ML estimates for real and hypothetical materials (not first-principles results)

- monoclinic CH3TaH3AsO2·H2O [No. 4]: ML-r2SCAN+rVV10 (remark: without LO-TO splitting) highest Γ-point phonon frequency 3370 cm⁻¹
- P [Cmce], dilute S solute: ML-r2SCAN+rVV10 solution energy referenced to the solute's elemental chemical potential 0.26 eV
- monoclinic BiIn4Mg3 [No. 12]: ML-HSE06 predicted bandgap 0.00 eV
- VIr on CdZnTe2(110): ML-r2SCAN with HSE06 band edges (remark: this method failed a lab check) n-type SBH 0.47 eV
- In0.6875Ga0.3125As/Al0.3125Ga0.6875As0.9375Sb0.0625 on InP(001): ML-HSE06 + SOC (remark: this method failed a lab check) hole barrier from In0.6875Ga0.3125As into Al0.3125Ga0.6875As0.9375Sb0.0625 -0.01 eV
- Pd(111)/C-terminated MoC(0001): ML-r2SCAN+rVV10 (remark: this method failed a lab check) W_sep 4.94 J/m²
- amorphous SiO2–In2O3 (79.5 mol% SiO2, 20.5 mol% In2O3): ML-r2SCAN+rVV10 (remark: a learned potential made the glass) material density 3.68 g/cm^3
- Ag3Sn on amorphous Al2O3: ML-r2SCAN (remark: a learned potential made the glass; this method failed a lab check) effective workfunction Φ_eff 4.18 eV